formula & space group & theory & B_0 [GPa] \\
\hline
Co3Ni3C & P-3m1, trigonal & ML-r2SCAN & 216 \\
Hf3V2CuZn3 & P-62m, hexagonal & ML-r2SCAN & 123 \\
Ag3Cd2Al3 & P3m1, trigonal & ML-r2SCAN & 88 \\
Nb2IrHg & I41/a, tetragonal & ML-r2SCAN & 178 \\